Approximate values from a learned model (not calculations):

crystal & space group & case & method & remark & result \\
\hline
Ni(111) on B-ended TiB2(0001) (aluminium diboride structure) & - & - & ML-r2SCAN+rVV10 & this method failed a lab check & separation work 5.13 J/m2 \\
AgMgSb₂O₈ & C2/m & - & ML-HSE06 & - & estimated VBM–CBM gap 1.67 eV \\
Ag2ICl & I-42d & - & ML-r2SCAN+rVV10 & - & bulk modulus B 31.0 GPa \\
Mg2CrSbO6 & P21/m & - & ML-r2SCAN+U & - & effective mass of holes 5.5 mₑ \\
ordered NbSe₁.₅S₁.₅ & Pm & - & ML-r2SCAN & - & high-frequency dielectric constant ε∞ (r2SCAN) 9.5 \\
melt-quenched amorphous BON₀.₃₃₃ & - & - & ML-r2SCAN+rVV10 & a learned potential made the glass & ΔE_form -2.08 eV/atom \\
Fm-3m VN(100) on P-421c Pd4S(100) & - & - & ML-r2SCAN+rVV10 & this method failed a lab check & ideal work of separation (W_sep) 2.55 J/m2 \\
BaSnO3/Sr0.5Pb0.5Hf0.75Ti0.25O3 on PbZr0.75Ti0.25O3(001) & - & - & an ML model of a dielectric-dependent hybrid + spin-orbit coupling & this method failed a lab check & ΔEc (Sr₀.₅Pb₀.₅Hf₀.₇₅Ti₀.₂₅O₃ relative to BaSnO₃) 1.69 eV \\
Fr2Na2TiO4 & P-1 & (100) surface & ML-r2SCAN & - & specific surface energy 0.35 J/m2 \\
Sr2AlMo4 & I-42d & - & ML-r2SCAN & - & bulk modulus B 75 GPa \\
BiOI monolayer/ZrTe₂ interface & - & - & ML-r2SCAN+rVV10 & - & unrelaxed work of separation W_sep 0.22 J/m2 \\
CH₆GeI₃N₃ & P2₁/c & - & ML-r2SCAN+rVV10 & - & effective mass of holes 1.77 mₑ \\
K2PtSeS & Imm2 & (100) surface & ML-r2SCAN+rVV10 & - & ionization potential 3.45 eV \\
largely disordered CrMg/a-Al₂O₃ & - & - & ML-r2SCAN & a learned potential made the glass & unrelaxed work of separation 2.57 J/m2 \\
melt-quenched amorphous Sb₄₀Te₂₅In₃₅ & - & - & ML-r2SCAN+rVV10 & a learned potential made the glass & ΔE_form -0.09 eV/atom \\
Al₄Ge₃O₁₂ & I222 & - & ML-DD-r2SCANH with spin-orbit coupling & - & estimated VBM–CBM gap 7.09 eV \\
Si₄Pt₅Cu & P4/mmm & - & ML-r2SCAN & - & modulus of rigidity (G) 59 GPa \\
Ta₆O₅N₂ & I4/mmm & - & ML-r2SCAN & - & formation energy per atom -1.94 eV/atom \\
AgCu₃P₈ & P1 & lithium at an interstitial site, at the chemical potential limit most favorable to the defect & ML-r2SCAN with HSE06 band edges & further charges may be stable & defect formation enthalpy with the Fermi energy at midgap 1.03 eV \\
Bi₂LaRb₃ & Ibam & - & ML-r2SCAN+rVV10 & - & effective mass of holes 1.14 mₑ \\
Nd2Te3O12 & C2/c & - & ML-r2SCAN & - & effective mass of holes 6.5 mₑ \\
Ni(111)/TiB(210) (FeB type) & - & - & ML-r2SCAN+rVV10 & this method failed a lab check & separation work 4.61 J/m2 \\
B2SO6 & I-42m & (001) surface & ML-r2SCAN & - & specific surface energy 0.22 J/m2 \\
CuVCaSi₂ & R3̄m & - & ML-r2SCAN & - & bulk resistivity at room temperature 71 μΩ cm \\